Surrogate-model predictions

1. NbTe₄(100) (P4/mcc) deposited on Ti₉Se₂(010) (Pbam): ML-predicted r²SCAN+rVV10 work of separation 1.65 J/m2
2. Fm-3m ZrO2(110) on P-4m2 CdZnTe2(100) [zincblende (110)]: ML-predicted r²SCAN+rVV10 work of separation 0.66 J/m2